| crystal | space group | system | functional | remark | result |
|---|---|---|---|---|---|
| tetragonal Y5BiTe4 | No. 139 | - | ML-r2SCAN+rVV10 | - | formation energy -1.48 eV per atom |
| hexagonal Sc3Zr2As3 | No. 193 | - | ML-DFT-r2SCAN | - | plasma frequency 2.59 eV |
| amorphous Si32.3Zr4.4O43N20.3 | - | - | ML-r2SCAN+rVV10 | a learned potential made the glass | formation energy -2.33 eV/atom |
| orthorhombic Cu3(BO3)2 | No. 58 | - | ML-DFT-HSE06 | - | electronic permittivity 3.56 |
| tetragonal CaMn2As2 | No. 139 | (103)-oriented surface, from the bulk band edges | ML-DFT-HSE06 | - | ionization potential 4.24 eV |
| tetragonal Na2AgAsS4 | No. 82 | - | ML-r2SCAN+rVV10 | - | formation energy -0.63 eV per atom |
| interface of β-AlGaO3 with β-Sc0.25Lu0.5Ga1.25O3 (substrate: β-Al0.5Ga1.5O3(001)) | - | - | an ML model of a dielectric-dependent hybrid + spin-orbit coupling | this method failed a lab check | electron barrier from the first layer into the second -0.33 eV |
| Cd3Ga9O16 | P-4m2 | (001) surface | ML-DFT-r2SCAN | - | surface energy 0.69 J/m² |
| tetragonal Mg3Zr4Al6Ga2Tc2 | No. 121 | - | ML-DFT-r2SCAN | - | plasma energy in r2SCAN 1.95 eV |
| Cr(110) on CuAlO2(01−12) (delafossite structure) | - | - | ML-r2SCAN+rVV10 with HSE06 band edges | - | electron barrier 1.71 eV |
| orthorhombic Y3In5 | No. 63 | - | ML-r2SCAN+rVV10 | - | plasma frequency 3.10 eV |
| triclinic Nb2Fe5MoW4 | No. 1 | - | ML-DFT-r2SCAN | - | formation energy 0.08 eV per atom |